Neural-network predictions for known or invented materials (not simulated directly)

With ML-DFT-r2SCAN, we obtain for non-crystalline Ge-Al-Y-O-N (cation ratio Ge:Al:Y = 59:31:10, N/(N+O) = 0.18) (remark: a learned potential made the glass) a predicted band gap including tail states of 3.10 eV.

Calculations on potassium aluminum tungstate (space group C2/c, #15) with ML-DFT-r2SCAN (remark: without LO-TO splitting) yield a maximum zone-center phonon frequency (no LO-TO splitting) of 1031 cm⁻¹.

With ML-DFT-r2SCAN, we obtain for WReRuMn (space group Pmmm) a ΔH_f of 0.04 eV/atom.

Calculations on HfNb5Mo4 (space group P4/mmm, #123) with ML-DFT-r2SCAN yield a Drude plasma frequency of 5.77 eV.

Calculations on CaRuTeO6 (space group P-31c, #163) with ML-DFT-r2SCAN yield a hole effective mass m_h* of 4.4 m₀.

Calculations on Sc2TcAg (space group Fm-3m) with ML-DFT-r2SCAN yield a Drude plasma frequency of 4.23 eV.

With ML-r2SCAN+rVV10, we obtain for Ir3Co2Se2 (space group R-3m) a predicted band gap of 0.00 eV.

Calculations on the (110) surface of TaMo4S8 (space group F-43m) with ML-DFT-r2SCAN yield a surface energy per unit area of 0.64 J m-2.